Surrogate-model predictions for known or invented materials (not calculations):

Calculations on C₁₀H₈Br₂GeN₂Zn₂ (C2/c, monoclinic) with ML-r²SCAN+rVV10 shifted to the HSE06 gap yield a photovoltaic efficiency limit of a 0.5 μm film from direct optical transitions of 1.6 %.

With ML-r²SCAN shifted to the HSE06 gap, we obtain for Ca₄MgS₅ (Aem2, orthorhombic) a photovoltaic efficiency limit of a 0.5 μm film from direct optical transitions of 0.2 %.

Calculations on Cr9H13CuIN9S3 (P-1) with ML-r²SCAN+rVV10 shifted to the HSE06 gap yield a photovoltaic efficiency limit of a 0.5 μm film from direct optical transitions of 16.5 %.

Calculations on CsYb(SO₄)₂ (Pnna, orthorhombic) with ML-r²SCAN shifted to the HSE06 gap yield a photovoltaic efficiency limit of a 0.5 μm film from direct optical transitions of 0.0 %.

Calculations on Cs₆Ca₂GePb₃S₁₃ (Pmna, orthorhombic) with ML-r²SCAN shifted to the HSE06 gap yield a photovoltaic efficiency limit of a 0.5 μm film from direct optical transitions of 8.8 %.

With ML-r²SCAN+rVV10 shifted to the HSE06 gap, we obtain for C₉H₁₇ClO₃ (P2₁, monoclinic) a photovoltaic efficiency limit of a 0.5 μm film from direct optical transitions of 0.0 %.

Calculations on NH₄AgWSe₄ (P1, triclinic) with ML-r²SCAN+rVV10 shifted to the HSE06 gap yield a photovoltaic efficiency limit of a 0.5 μm film from direct optical transitions of 15.5 %.

Calculations on K₂ScPuO₆ (Fm-3m, cubic) with ML-r²SCAN shifted to the HSE06 gap yield a photovoltaic efficiency limit of a 0.5 μm film from direct optical transitions of 4.2 %.

With ML-r²SCAN+U shifted to the HSE06 gap, we obtain for CsLi₂Co₄AgO₈ (P6₃/mmc, hexagonal) a photovoltaic efficiency limit of a 0.5 μm film from direct optical transitions of 0.6 %.

With ML-r²SCAN shifted to the HSE06 gap, we obtain for Na₂SmAcO₄ (P2/m, monoclinic) a photovoltaic efficiency limit of a 0.5 μm film from direct optical transitions of 0.0 %.

Calculations on Sr₂BeTi₃O₉ (Fmm2, orthorhombic) with ML-r²SCAN shifted to the HSE06 gap yield a photovoltaic efficiency limit of a 0.5 μm film from direct optical transitions of 0.0 %.

Calculations on YSc₃Br₁₂ (P2₁/m, monoclinic) with ML-r²SCAN shifted to the HSE06 gap + spin-orbit coupling yield a photovoltaic efficiency limit of a 0.5 μm film from direct optical transitions of 0.9 %.

Calculations on HfGeTe₃ (Pnma, orthorhombic) with ML-r²SCAN+rVV10 shifted to the HSE06 gap yield a photovoltaic efficiency limit of a 0.5 μm film from direct optical transitions of 19.0 %.

With ML-r²SCAN+U shifted to the HSE06 gap, we obtain for Li2TiWO6 (P21/c) a photovoltaic efficiency limit of a 0.5 μm film from direct optical transitions of 0.1 %.

Calculations on Ba₃S₂Se (P-3m1, trigonal) with ML-r²SCAN+rVV10 shifted to the HSE06 gap yield a photovoltaic efficiency limit of a 0.5 μm film from direct optical transitions of 2.7 %.

Calculations on CaVF₇ (P2₁/m, monoclinic) with ML-r²SCAN shifted to the HSE06 gap yield a photovoltaic efficiency limit of a 0.5 μm film from direct optical transitions of 0.0 %.